Surrogate-model predictions

crystal & functional & remark & work of interfacial separation [J m⁻²] \\
\hline
bcc Na(111) on rhombohedral MgAl$_2$Se$_4$(0001) & ML-predicted r2SCAN+rVV10 & this method failed a lab check: work of separation & 0.31 \\
rhombohedral bismuth(0001)/cubic rubidium hexachloroplatinate (111) & ML-predicted r2SCAN+rVV10 & this method failed a lab check: work of separation & 0.3 \\